Estimated by a model fitted to DFT

hexagonal Co(0001) on top of cubic Laves phase YRh2(111); estimated r2SCAN+rVV10; work of separation (WoS): 3.2 J/m^2
rhombohedral SbI3(10-11) on top of rhombohedral InBO3(10-14); estimated r2SCAN+rVV10; work of separation (WoS): 0.47 J/m^2
α-Co2Si(001) on top of H-phase Ti2AlN(10-10); estimated r2SCAN+rVV10; work of separation (WoS): 2.32 J/m^2
rhombohedral Ti8C5(01-12) on top of cubic CaTe(100); estimated r2SCAN+rVV10 (remark: this method failed a lab check: work of separation); work of separation (WoS): 1.01 J/m^2
P-3m1 TiTe2(0001) on Fd-3m ZnAl2O4(111); estimated r2SCAN+rVV10 (remark: this method failed a lab check: work of separation); work of separation (WoS): 0.81 J/m^2
hexagonal NbN(10-10) on top of cubic Nb3Ge(100); estimated r2SCAN+rVV10; work of separation (WoS): 2.72 J/m^2
cubic ZrB12(110) on top of tetragonal ZrS(001); estimated r2SCAN+rVV10; work of separation (WoS): 1.64 J/m^2
Fd-3m PrMg2(110) on Pnma Co2Si(101); estimated r2SCAN+rVV10; work of separation (WoS): 3.44 J/m^2
cubic YIr2(110) on top of monoclinic SrNb2O6(010); estimated r2SCAN+rVV10 (remark: this method failed a lab check: work of separation); work of separation (WoS): 1.67 J/m^2
I4/mmm NbGa3(101) on P63/mmc Ru(10-11); estimated r2SCAN+rVV10; work of separation (WoS): 4.58 J/m^2
hexagonal Sc5Ge3(10-10) on top of hexagonal YSi2(10-10); estimated r2SCAN+rVV10; work of separation (WoS): 2.48 J/m^2
rhombohedral RbLuSe2(10-14) on top of NaCl-type NaI(110); estimated r2SCAN+rVV10; work of separation (WoS): 0.3 J/m^2
Fm-3m K2PtCl6(110) on F-43m LiZnN(110); estimated r2SCAN+rVV10; work of separation (WoS): 0.69 J/m^2
CoAl(110) on VC(110); estimated r2SCAN+rVV10 (remark: this method has passed no lab check, and failed one on pairs that react); interfacial cleavage energy: 4.29 J/m^2
hexagonal SrAg5(10-10) on top of body-centered cubic Ta(100); estimated r2SCAN+rVV10; work of separation (WoS): 2.93 J/m^2
tetragonal BaHI(001) on top of tetragonal CaO2(001); estimated r2SCAN+rVV10; work of separation (WoS): 0.22 J/m^2
cubic TiN(100) on top of cubic YB12(110); estimated r2SCAN+rVV10; work of separation (WoS): 1.99 J/m^2
Fm-3m Au(111) on P-6m2 WC(10-10); estimated r2SCAN+rVV10; work of separation (WoS): 2.25 J/m^2
hexagonal TaSi2(10-11) on top of cubic BaTe(100); estimated r2SCAN+rVV10 (remark: this method failed a lab check: work of separation); work of separation (WoS): 0.67 J/m^2
Cu3Au(111) on YOF(0001) (rhombohedral oxyfluoride structure); estimated r2SCAN+rVV10 (remark: this method failed a lab check: a work of adhesion's change between two substrates); interfacial cleavage energy: 0.42 J/m^2
L12 ThRh3(110) on top of fcc Cu(110); estimated r2SCAN+rVV10; work of separation (WoS): 3.6 J/m^2
tetragonal BaAu2O4(112) on top of tetragonal ScVO4(101); estimated r2SCAN+rVV10; work of separation (WoS): 1.4 J/m^2
tetragonal TaMoN(001) on top of cubic Si(110); estimated r2SCAN+rVV10 (remark: this method failed a lab check: work of separation); work of separation (WoS): 1.6 J/m^2
cubic LaZn(111) on top of hexagonal WS2(0001); estimated r2SCAN+rVV10 (remark: this method failed a lab check: work of separation); work of separation (WoS): 1.08 J/m^2
orthorhombic Pd3Te2(021) on top of tetragonal MoO2(101); estimated r2SCAN+rVV10; work of separation (WoS): 1.53 J/m^2
tetragonal LaCuOS(101) on top of hexagonal CaIn2P2(10-12); estimated r2SCAN+rVV10; work of separation (WoS): 1.54 J/m^2
Immm Na2PtO2(010) on Fm-3m NaBr(100); estimated r2SCAN+rVV10; work of separation (WoS): 0.56 J/m^2
cubic ScS(100) on top of cubic GaSb(110); estimated r2SCAN+rVV10 (remark: this method failed a lab check: work of separation); work of separation (WoS): 0.71 J/m^2
L12 TmIn3(110) on top of orthorhombic BaPd(010); estimated r2SCAN+rVV10; work of separation (WoS): 1.45 J/m^2
Cu(001) on β-gallia-type Ga2O3(010); estimated r2SCAN+rVV10 (remark: this method failed a lab check: a work of adhesion's change between two substrates); interfacial cleavage energy: 1.77 J/m^2
tetragonal TaAs(001) on top of rock-salt NbN(100); estimated r2SCAN+rVV10; work of separation (WoS): 2.66 J/m^2
tetragonal MoO2(100) on top of orthorhombic Sr2Ta2O7(010); estimated r2SCAN+rVV10 (remark: this method failed a lab check: work of separation); work of separation (WoS): 0.53 J/m^2